Machine-learning estimates, not calculations

ZrO2 [P42/nmc], Se on O moving with a neighbouring V_O, q = 0, tetragonal by ML-estimated r2SCAN -> long-range migration barrier 2.91 eV